# Estimates from a network trained on simulations for possibly hypothetical materials (not first-principles results)

[ML-r2SCAN meta-GGA] ScVGa2 (Pnma): resistivity × MFP, worst axis = 63 ×10⁻¹⁶ Ω m²
[ML-r2SCAN meta-GGA] Y5ScCa4 (P4/mmm): resistivity × MFP, worst axis = 89 ×10⁻¹⁶ Ω m²
[ML-r2SCAN meta-GGA] BaCoPt6 (P4/mmm): resistivity × MFP, worst axis = 25.5 ×10⁻¹⁶ Ω m²
[ML-r2SCAN meta-GGA] Sc5Hf2Cu4 (Pbam): resistivity × MFP, worst axis = 37.3 ×10⁻¹⁶ Ω m²
[ML-r2SCAN meta-GGA] SrYCo2Ga4 (Amm2): resistivity × MFP, worst axis = 32.8 ×10⁻¹⁶ Ω m²
[ML-r2SCAN meta-GGA] MnAl4PIr4C5 (P4mm): resistivity × MFP, worst axis = 93 ×10⁻¹⁶ Ω m²
[ML-r2SCAN meta-GGA] La2SiIr3Ge4 (P-4m2): resistivity × MFP, worst axis = 45.0 ×10⁻¹⁶ Ω m²
[ML-r2SCAN meta-GGA] Y5ZnS6 (Cccm): resistivity × MFP, worst axis = 33.3 ×10⁻¹⁶ Ω m²
[ML-r2SCAN meta-GGA] Ba4Rh3C (Pmm2): resistivity × MFP, worst axis = 98 ×10⁻¹⁶ Ω m²
[ML-r2SCAN meta-GGA] MoSn6Al (P4/mmm): resistivity × MFP, worst axis = 22.8 ×10⁻¹⁶ Ω m²
[ML-r2SCAN meta-GGA] Ba2ScAu4Ga3 (P-4m2): resistivity × MFP, worst axis = 43.2 ×10⁻¹⁶ Ω m²
[ML-r2SCAN meta-GGA] Ca3Hf6Mg10Al2In9 (P3m1): resistivity × MFP, worst axis = 69 ×10⁻¹⁶ Ω m²
[ML-r2SCAN meta-GGA] WMg2In (P4/mmm): resistivity × MFP, worst axis = 20.5 ×10⁻¹⁶ Ω m²
[ML-r2SCAN meta-GGA] Ca3Ga3Pd8 (Immm): resistivity × MFP, worst axis = 25.1 ×10⁻¹⁶ Ω m²
[ML-r2SCAN meta-GGA] Pt4B (C2/c): resistivity × MFP, worst axis = 11.8 ×10⁻¹⁶ Ω m²
[ML-r2SCAN meta-GGA] Cd3InAg3PPd5 (P4/m): resistivity × MFP, worst axis = 19.3 ×10⁻¹⁶ Ω m²
[ML-r2SCAN meta-GGA] Zr4B2Se (R-3m): resistivity × MFP, worst axis = 65 ×10⁻¹⁶ Ω m²
[ML-r2SCAN meta-GGA] Zr6CoCu3Ag2 (P4mm): resistivity × MFP, worst axis = 38.4 ×10⁻¹⁶ Ω m²
[ML-r2SCAN meta-GGA] Ru2PtCu4Si3 (P-4m2): resistivity × MFP, worst axis = 24.4 ×10⁻¹⁶ Ω m²
[ML-r2SCAN+rVV10] CaLa2Bi9 (P4/mmm): resistivity × MFP, worst axis = 15.0 ×10⁻¹⁶ Ω m²
[ML-r2SCAN meta-GGA] Ba3Ti2Cr2Mn2O5 (I4/mmm): resistivity × MFP, worst axis = 368 ×10⁻¹⁶ Ω m²
[ML-r2SCAN meta-GGA] Y3Lu3O2 (Cmcm): resistivity × MFP, worst axis = 45.9 ×10⁻¹⁶ Ω m²
[ML-r2SCAN meta-GGA] Y3Mn2Cu11Pt8 (P-6c2): resistivity × MFP, worst axis = 29.0 ×10⁻¹⁶ Ω m²
[ML-r2SCAN meta-GGA] CaSr2Cu4Si4 (Immm): resistivity × MFP, worst axis = 25.5 ×10⁻¹⁶ Ω m²
[ML-r2SCAN meta-GGA] Sc5Mg2Pt2Cu (P4/mbm): resistivity × MFP, worst axis = 26.3 ×10⁻¹⁶ Ω m²
[ML-r2SCAN meta-GGA] NbNi2Cu (Pmmn): resistivity × MFP, worst axis = 20.6 ×10⁻¹⁶ Ω m²
[ML-r2SCAN meta-GGA] LaMgPd5P2 (P4/mmm): resistivity × MFP, worst axis = 33.7 ×10⁻¹⁶ Ω m²
[ML-r2SCAN meta-GGA] CaRh4Ga6 (P-6m2): resistivity × MFP, worst axis = 25.7 ×10⁻¹⁶ Ω m²
[ML-r2SCAN meta-GGA] Y2Ir3PtGe4 (P-4m2): resistivity × MFP, worst axis = 63 ×10⁻¹⁶ Ω m²
[ML-r2SCAN meta-GGA] LiAu6Zn (I4/mmm): resistivity × MFP, worst axis = 11.9 ×10⁻¹⁶ Ω m²
[ML-r2SCAN meta-GGA] Mg2P (Pnma): resistivity × MFP, worst axis = 62 ×10⁻¹⁶ Ω m²
[ML-r2SCAN meta-GGA] Au3RhSn5 (P6/mmm): resistivity × MFP, worst axis = 18.3 ×10⁻¹⁶ Ω m²